* ZrBi on InAs(001): ML-DFT-r2SCAN interfacial energy γ -0.01 J m-2
* K/GaP(001) interface: ML-DFT-r2SCAN interfacial energy γ 0.06 J m-2